Surrogate-model predictions

{"compound": "α-GaN", "system": "1NN complex of Y on the Ga sublattice with substitutional Ta on the Ga site", "method": "estimated HSE06", "remark": "shallow levels aren't counted", "transition level above valence band (+1/0) [eV]": 2.96}
{"compound": "β-Si3N4", "system": "Be on Si's site next to C on N's site", "method": "ML-HSE06", "remark": "shallow levels aren't counted", "thermodynamic +2/+1 level above the valence band [eV]": 0.73}
{"compound": "baddeleyite-type HfO2", "system": "substitutional Fe on the Hf sublattice next to Si on the Hf site", "method": "ML-predicted HSE06", "binding energy (attraction positive) for Fe_Hf(-2) + Si_Hf(0) → Fe_Hf–Si_Hf(-2) [eV]": 0.47}
{"compound": "zircon, ZrSiO4", "system": "As on O's site next to F on O's site", "method": "surrogate HSE06", "remark": "shallow levels aren't counted", "+1/0 ionization level above the VBM [eV]": 2.54}
{"compound": "ZnO", "space_group": "P63mc", "system": "Ti migration by the interstitial mechanism, wurtzite, charge +4", "method": "ML-estimated HSE06", "migration barrier [eV]": 1.46}
{"compound": "fluorite CaF2", "system": "potassium at a calcium site next to oxygen in place of one fluorine atom", "method": "ML-HSE06", "remark": "shallow levels aren't counted", "+1/0 level relative to the VBM [eV]": 1.62}
{"compound": "silicon", "system": "Ca on the Si site paired with a Si vacancy in the -1 charge state", "method": "ML-r2SCAN", "kinetic barrier to long-range diffusion [eV]": 2.11}
{"compound": "HfZrO4", "space_group": "Pc", "system": "complex of N replacing an O atom and a Cr_i interstitial, an ordered alloy", "method": "surrogate HSE06", "binding energy for N_O(0) + Cr_i(+3) → N_O–Cr_i(+3) [eV]": 1.3}
{"compound": "α-Al2O3", "system": "Ti occupying one Al site next to the Fe-on-Al substitution", "method": "ML-estimated HSE06", "Fermi-level-dependent binding energy at the valence band's top [eV]": -0.89}
{"compound": "quartz-type GeO2", "system": "1NN complex of a single Na atom replacing Ge with Nb on the Ge sublattice", "method": "ML-predicted HSE06", "binding energy (positive if they attract) (Fermi level at mid-gap) [eV]": 1.94}
{"compound": "bulk 2H-WSe2", "system": "B on W's site next to Si on W's site", "method": "estimated HSE06", "binding energy for all-neutral constituents [eV]": 0.41}
{"compound": "HfSiO4", "space_group": "I41/amd", "system": "Ti_Si-Zn_Si complex", "method": "surrogate HSE06", "binding energy (positive if they attract) (Fermi level at the conduction band's bottom) [eV]": -1.16}
{"compound": "zinc-blende ZnSe", "system": "Al-on-Zn substitution next to Si occupying one Se site", "method": "ML-estimated HSE06", "binding energy (Fermi level at the conduction band's bottom) [eV]": 1.22}
{"compound": "α-quartz SiO2", "system": "C_i-C_i pair", "method": "estimated HSE06", "binding energy (positive if they attract) (C_i(0) + C_i(+1) → C_i–C_i(+1)) [eV]": 3.22}
{"compound": "wurtzite AlN", "system": "silver on the aluminum site next to zinc replacing an aluminum atom", "method": "estimated HSE06", "neutral complex dissociation energy [eV]": 0.33}
{"compound": "monoclinic ZrO2", "system": "Sr_Zr substitutional defect immediately neighbouring an interstitial Mn atom", "method": "estimated HSE06", "remark": "shallow levels aren't counted", "transition level below conduction band (0/-1) [eV]": 2.05}